# Estimates from a network trained on simulations for possibly hypothetical materials (not calculations)

ML-r2SCAN+rVV10 shifted to the HSE06 gap run on AuP₂O₅ (space group #15) finished: birefringence (λ = 589 nm) = 0.199
ML-r2SCAN+rVV10 shifted to the HSE06 gap run on Li₆H₁₀C₁₅SN₄O₅ (space group #1) finished: birefringence (λ = 589 nm) = 0.43
ML-r2SCAN shifted to the HSE06 gap run on K5Na4Hf2PtF21 (space group Cm) finished: birefringence (λ = 589 nm) = 0.0091
ML-r2SCAN+rVV10 shifted to the HSE06 gap run on MgNaB₁₃C (space group #46) finished: birefringence (λ = 589 nm) = 0.076
ML-r2SCAN+rVV10 shifted to the HSE06 gap run on C12H20Ca2CuN6O22 (space group P-1) finished: birefringence (λ = 589 nm) = 0.28
ML-r2SCAN shifted to the HSE06 gap run on Zr₁₅YO₁₂N₁₃ (space group #146) finished: birefringence (λ = 589 nm) = 0.090
ML-r2SCAN+U shifted to the HSE06 gap run on Y3FeO6 (space group R-3) finished: birefringence (λ = 589 nm) = 0.0232
ML-r2SCAN+rVV10 shifted to the HSE06 gap run on GaBaAs (space group #156) finished: birefringence (λ = 589 nm) = 0.66